AgBiSe2 in P3m1 was studied in ML-HSE06 with spin-orbit coupling where it matters, over all directions, where its electron effective mass m* equals 0.210 m0. Within ML-r²SCAN+rVV10, As4CdLi2O12 in R-3 is found to have an electron effective mass m* of 0.42 m0. ordered CaTe0.5Se0.25S0.25 in P2/m was studied in ML-r²SCAN+rVV10, where its electron effective mass m* equals 0.41 m0. Within ML-r2SCAN, BiCaFO2 in P6_3mc is found to have an electron effective mass m* of 0.76 m0. C12H14Fe2O6As2Zn in P-1 was studied in ML-r²SCAN+rVV10, where its electron effective mass m* equals 9.6 m0. Within ML-r2SCAN, Na2ZnSi2S6 in Cc is found to have an electron effective mass m* of 0.72 m0. H4HgRb2 in Fddd was studied in ML-r2SCAN, where its electron effective mass m* equals 0.61 m0. Within ML-r²SCAN+rVV10, C13H10Br2O3S in I-4 is found to have an electron effective mass m* of 6.0 m0.